Properties predicted by machine learning for known or invented materials:

| compound | space group | case | theory | remark | result |
|---|---|---|---|---|---|
| La2PdZn | P21/m | - | ML-r²SCAN | - | predicted energy gap 0.0 eV |
| I4/mmm TiH2(101) on Cm AlGa3N4(010) [wurtzite (11-20)] | - | - | ML-r2SCAN+rVV10 | this method failed a lab check | W_sep 1.6 J/m² |
| Y3VO7 | P3m1 | - | ML-r²SCAN | - | static dielectric constant ε0 16 |
| P63/mmc Ti2AlN(0001) on Fd-3m ZnCu2(111) | - | - | ML-r2SCAN+rVV10 | this method failed a lab check | W_sep 4.4 J/m² |
| amorphous La48Zr25Hf20Mo7 oxide | - | - | ML-r2SCAN+rVV10 | a learned potential made the glass | density ρ 6.6 g/cm³ |
| Co2FeAl | P4/mmm | - | ML-r²SCAN | - | plasma frequency 4.9 eV |
| amorphous As45Si22Te33 | - | - | ML-r2SCAN+D3 | a learned potential made the glass | formation energy 0.1 eV per atom |
| CaCuGa6 | P4/mmm | (110) surface | ML-r²SCAN | - | specific surface energy 0.9 J/m² |
| Mn6V4Mo3C6(110) surface | I4/m | - | ML-r²SCAN | - | E_vac − EF 3.9 eV |
| Cr2Ni3Pt4Au5(010) surface | C2/m | - | an ML model of the study of adsorption in HSE06 (starting from r2SCAN's structures) | - | ΔE_ads(CO) at the HSE06 level -1.4 eV |
| NiGa on AlGaAs2(110) | - | - | ML-r²SCAN | - | interfacial energy σ 1.0 J/m² |
| HfSn on c-BN(001) | - | - | ML-r²SCAN | - | interfacial energy σ 2.4 J/m² |
| Mg2InAsS2(101) surface | Pmn21 | - | ML-r²SCAN | - | specific surface energy 0.6 J/m² |
| CoCu4Si | F-43m | - | ML-r²SCAN | - | G-modulus 59 GPa |
| Lu3Ta on amorphous Al2O3 with 2 O/nm² between them | - | - | ML-r²SCAN | a learned potential made the glass | work of separation with slabs frozen at the interface geometry 4.1 J/m² |
| a-Ge0.91Ti0.09O1.286N0.476 | - | - | ML-r²SCAN | a learned potential made the glass | zero-frequency dielectric constant 9 |
| amorphous Ti72Co28 oxide | - | - | ML-r2SCAN+rVV10 | a learned potential made the glass | formation energy -2.9 eV per atom |
| Pb4Te2As2O13(010) surface | Imm2 | - | ML-r2SCAN+rVV10 | - | IP 6.5 eV |
| ZrAuZn2 | Cmcm | - | ML-r²SCAN | - | G-modulus 48 GPa |
| amorphous Se65Sr20La12Mg3 oxynitride with 14% N | - | - | ML-r²SCAN | a learned potential made the glass | predicted bandgap with tail states 2.9 eV |
| two-layer P2S3 slab | - | - | ML-r2SCAN+rVV10 | this method failed a lab check | work of separation W_sep 0.23 J/m² |
| Sc12Ti3Pd3Pt17Au4 | I-4m2 | - | ML-r²SCAN | - | plasma frequency 3.0 eV |
| a-(TiO2)0.46(GeO2)0.19(ZrO2)0.18(SiO2)0.17 | - | - | ML-r2SCAN with HSE06's shift | a learned potential made the glass; this method failed a lab check | predicted Tauc band gap 4.4 eV |
| Cu2HgSiTe2Se2 | C2 | Ni incorporated on the Cu sublattice, at the chemical potential limit most favorable to the defect | ML-r2SCAN+rVV10 with HSE06 band edges | further charges may be stable | energy of defect formation with the Fermi level at the gap centre 0.9 eV |
| Mo2C/SiGe(001) metal-semiconductor junction | - | - | ML-r²SCAN | - | interfacial energy σ 1.5 J/m² |
| ZnHfGe3O9 | P-1 | - | ML-r²SCAN | - | r2SCAN electronic dielectric constant 4.0 |
| a-Si5As5Sb25Te59Se6 | - | - | ML-r2SCAN+D3 | a learned potential made the glass | formation energy 0.0 eV per atom |
| LaIr2Sb2 | P4/nmm | - | ML-r²SCAN | - | electrical resistivity at 300 K 51 μΩ·cm |
| CsNa2Sb | Fm-3m | - | ML-r2SCAN+rVV10 | without LO-TO splitting | top zone-centre optical mode 145 1/cm |
| amorphous Co76B14Ni10 | - | - | ML-r²SCAN | a learned potential made the glass | density ρ 8.6 g/cm³ |
| PbBi8Ge7Se20 | P3m1 | - | ML-r2SCAN+rVV10 | - | incompressibility 34 GPa |
| CsZnAs | P63/mmc | (11-20) surface, from the bulk band edges | ML-r2SCAN+rVV10 | - | IP 3.2 eV |